Estimates, from a fitted model

ML-estimated c-axis lattice constant [Angstrom]
Er2Al0.2Rh0.8H3.9 (I4/mcm) = 8.52
Y₉Nb₅O₅ (P4/n) = 5.93
Ba₂Ag₂InSe₂S₂ (I4/mmm) = 13.92
Ga3Si4Pd9 (P-62c) = 6.04
Mg₂.₉₈Mn₀.₀₂Sb₀.₂₉Bi₁.₇Te₀.₀₁ (P3̄m1) = 7.74
CaAgSeH (P4/nmm) = 9.49
La₂CoSnSe₅ (I4/mcm) = 12.26
RbZnBi (P4/nmm) = 9.06
Ce0.87Ho0.13 (R-3m) = 12.87
arsenic mononitride (R3m) = 8.23
SrAu₂Zn₂ (P4/nmm) = 9.01
PrAsS4 (I41/acd) = 12.06
LaSi₄O₉ (I4/mcm) = 10.06
AgGaSn₂S₆ (R3̄m) = 21.62
LaMgPd (P-62m) = 4.015
CeCo₄Ge (P6/mmm) = 4.500
Mg0.02Mo0.8Ga0.2Se2 (P63/mmc) = 17.12
TaTiSi (P6̄2m) = 4.232
K₄CdNi₃F₁₂ (R3̄m) = 16.81
Y2SnGe2 (P4/mbm) = 4.768
FeRh₂In (I4/mmm) = 5.60
CaNBrPd (P4/nmm) = 11.07
Ba₂AlO₃F (P4/nmm) = 12.71
Yb₅Se₃ (P6₃/mcm) = 8.09